Estimates, from a fitted model

# ML-estimated thermal conductivity [W m⁻¹ K⁻¹]
LiY0.51Lu0.49F4 = 4.18
KAg3S2 (No. 12) = 0.457
Sr2K3Br7 = 1.09
Gd3B5O12 = 6.4
RbLu(MoO4)2 = 2.35
Cd0.22Mn0.78Te = 2.13
NbCSF11 (No. 14) = 1.03
MnCe3AlS7 = 1.31
Er4Al3S = 10.9
YTlS2 = 1.46
In3As2.8P0.2 (No. 216) = 11.6
Cs8HgBi4Cl22 = 0.278
SmPS2O = 1.66
AgInSO = 1.51
Zn0.84Be0.04Mg0.102Hg0.018Se = 2.67
Ca1.004Ba0.0098Mg0.9722Fe0.011Mn0.003C2O6 = 5.4
TbYbO3 (No. 62) = 3.19
AlTe0.08As0.92 = 21.5
Cu0.251Ca0.753Mg0.982Fe0.011Mn0.003C2O6 = 4.64
Ba2Mn0.25Zn0.75S3 = 0.97
Na2Ge3As3 = 2.41
SeI4 = 0.62
GeSe3 = 1.73
RbK2Br3 = 2.00